At the ML-r²SCAN level, a PtRe/a-HfO₂ gate stack (remark: a learned potential made the glass) shows an unrelaxed W_ad of 1.9 J/m2.
According to ML-HSE, Mg2CdSe3 in Cc has a formation energy per atom of -1.2 eV/atom.
According to ML-r²SCAN, Y₄N₃S in P6₃/mmc, hexagonal has a compression modulus of 145 GPa.
At the ML-GGA-PBEsol level, Fe₅SiB₂ in I4/mcm, tetragonal shows a resistivity ρ at 300 K of 45 micro-ohm cm.
At the ML-r²SCAN+rVV10 with HSE06 band edges level, Pm-3m KMgF₃(100)/Pnma GdScO₃(110) (remark: 4f levels left out) shows a ΔE_v (KMgF₃ relative to GdScO₃) of -3.5 eV.
According to ML-r²SCAN, the (211) face of Re₄MgDy in I4₁/a, tetragonal has a work function φ of 3.9 eV.
At the ML-r²SCAN level, Rb2MgCl4 in Pnma shows a shear modulus of 6 GPa.
According to ML-r²SCAN+rVV10, KLiMgNpSe4 in P21/m has a hole mass of 2.1 m_e.